amorphous Si49Y33Al18 oxide by ML-r2SCAN+rVV10 (remark: a learned potential made the glass) -> modulus of elasticity in tension 92 GPa
cobalt-zirconium-silicon-phosphorus amorphous alloy (59 at.% Co, 33 at.% Zr, 3 at.% Si and 5 at.% P) by ML-r2SCAN (remark: a learned potential made the glass; the modulus is about 15% above a fully relaxed glass's) -> modulus of elasticity in tension 124 GPa
amorphous Te56Fe25Ge15Al4 oxide by ML-r2SCAN+rVV10 (remark: a learned potential made the glass) -> modulus of elasticity in tension 53 GPa
a-Y20.6Hf16.2O63.2 by ML-r2SCAN+rVV10 (remark: a learned potential made the glass) -> modulus of elasticity in tension 127 GPa
amorphous scandium-tellurium (47 at.% Sc and 53 at.% Te) by ML-r2SCAN+rVV10 (remark: a learned potential made the glass) -> modulus of elasticity in tension 46.5 GPa
amorphous arsenic-tellurium-selenium (31 at.% As, 41 at.% Te and 28 at.% Se) by ML-r2SCAN+rVV10 (remark: a learned potential made the glass) -> modulus of elasticity in tension 17.2 GPa
iron-cobalt-tantalum amorphous alloy (72 at.% Fe, 22 at.% Co and 6 at.% Ta) by ML-r2SCAN (remark: a learned potential made the glass; the modulus is about 15% above a fully relaxed glass's) -> modulus of elasticity in tension 157 GPa
amorphous Si62Sn38 oxynitride with 14% N by ML-r2SCAN+rVV10 (remark: a learned potential made the glass) -> modulus of elasticity in tension 88 GPa
a-Si36.5Ca3.2O29N31.4 by ML-r2SCAN+rVV10 (remark: a learned potential made the glass) -> modulus of elasticity in tension 154 GPa
Zn3Ba amorphous alloy by ML-r2SCAN+rVV10 (remark: a learned potential made the glass) -> modulus of elasticity in tension 35.3 GPa
amorphous cobalt-germanium-boron (55 at.% Co, 20 at.% Ge and 25 at.% B) by ML-r2SCAN (remark: a learned potential made the glass; the modulus is about 15% above a fully relaxed glass's) -> modulus of elasticity in tension 159 GPa
a-La35.1Hf8.8O28.1N28.1 by ML-r2SCAN+rVV10 (remark: a learned potential made the glass) -> modulus of elasticity in tension 76 GPa
a-Si0.656N0.344:H (36 at.% H, density 1.798 g/cm³) by ML-r2SCAN+rVV10 (remark: a learned potential made the glass) -> modulus of elasticity in tension 53 GPa
amorphous Si24Ge12Se64 by ML-r2SCAN+rVV10 (remark: a learned potential made the glass) -> modulus of elasticity in tension 14.5 GPa
a-Nb23.6Al5.1Ti1.5O69.7 by ML-r2SCAN+rVV10 (remark: a learned potential made the glass) -> modulus of elasticity in tension 73 GPa
a-Hf17.3Ge10Y7.3O65.5 by ML-r2SCAN+rVV10 (remark: a learned potential made the glass) -> modulus of elasticity in tension 117 GPa
amorphous Zn44Zr32In18Ga6 oxide by ML-r2SCAN+rVV10 (remark: a learned potential made the glass) -> modulus of elasticity in tension 110 GPa
amorphous tungsten-hydrogen (52 at.% W and 48 at.% H, density 2.452 g/cm³) by ML-r2SCAN+rVV10 (remark: a learned potential made the glass) -> modulus of elasticity in tension 276 GPa
a-Hf22.3Sr20.6O40.5N16.5 by ML-r2SCAN+rVV10 (remark: a learned potential made the glass) -> modulus of elasticity in tension 86 GPa
a-Al33.6Ta4.6O61.8 by ML-r2SCAN+rVV10 (remark: a learned potential made the glass) -> modulus of elasticity in tension 155 GPa
amorphous As44Ge37Zr19 oxide by ML-r2SCAN+rVV10 (remark: a learned potential made the glass) -> modulus of elasticity in tension 56 GPa
amorphous P51Si49 oxide by ML-r2SCAN+rVV10 (remark: a learned potential made the glass) -> modulus of elasticity in tension 57 GPa
amorphous Si59Zr41 oxide by ML-r2SCAN+rVV10 (remark: a learned potential made the glass) -> modulus of elasticity in tension 79 GPa
amorphous germanium-tellurium-selenium (52 at.% Ge, 26 at.% Te and 22 at.% Se) by ML-r2SCAN+rVV10 (remark: a learned potential made the glass) -> modulus of elasticity in tension 31.7 GPa
amorphous gallium-sulfur (32 at.% Ga and 68 at.% S) by ML-r2SCAN+rVV10 (remark: a learned potential made the glass) -> modulus of elasticity in tension 28.8 GPa
amorphous Fe48Co37B15 by ML-r2SCAN (remark: a learned potential made the glass; the modulus is about 15% above a fully relaxed glass's) -> modulus of elasticity in tension 169 GPa
a-Nb16.5Y7.3Hf5.4Si2.5O68.2 by ML-r2SCAN+rVV10 (remark: a learned potential made the glass) -> modulus of elasticity in tension 93 GPa
a-Sr42.9Ti4.8O52.4 by ML-r2SCAN+rVV10 (remark: a learned potential made the glass) -> modulus of elasticity in tension 53 GPa
a-Sn14.3W8.6Zn6In4.3O66.8 by ML-r2SCAN+rVV10 (remark: a learned potential made the glass) -> modulus of elasticity in tension 90 GPa
a-Al19.2Zn13.1Hf8.6O59.1 by ML-r2SCAN+rVV10 (remark: a learned potential made the glass) -> modulus of elasticity in tension 129 GPa
amorphous arsenic-tellurium-selenium (6 at.% As, 22 at.% Te and 72 at.% Se) by ML-r2SCAN+rVV10 (remark: a learned potential made the glass) -> modulus of elasticity in tension 14.1 GPa
amorphous Si68Nb21Hf11 oxide by ML-r2SCAN+rVV10 (remark: a learned potential made the glass) -> modulus of elasticity in tension 63 GPa